{"formula": "Ca₂La₄Al₃In₈Ag₃", "sg": "#10", "xc": "ML-DFT (r2SCAN)", "position of the lowest plasmon resonance [eV]": 12}
{"formula": "ScMgPdPt", "sg": "#216", "xc": "ML-DFT (r2SCAN)", "position of the lowest plasmon resonance [eV]": 12}
{"formula": "Ga₃CaZn₂", "sg": "#65", "xc": "ML-DFT (r2SCAN)", "position of the lowest plasmon resonance [eV]": 13}
{"formula": "RhBi", "sg": "#194", "xc": "ML-DFT (r2SCAN)", "position of the lowest plasmon resonance [eV]": 16}
{"formula": "Ti₃MoGa₄", "sg": "#31", "xc": "ML-DFT (r2SCAN)", "position of the lowest plasmon resonance [eV]": 17}
{"formula": "CaAu₂BiSb", "sg": "#11", "xc": "ML-r²SCAN+rVV10", "position of the lowest plasmon resonance [eV]": 12}
{"formula": "Ti₂₀AlSnBi₁₂", "sg": "#162", "xc": "ML-DFT (r2SCAN)", "position of the lowest plasmon resonance [eV]": 17}
{"formula": "SrSc₂Se₃", "sg": "#140", "xc": "ML-r²SCAN+rVV10", "position of the lowest plasmon resonance [eV]": 3}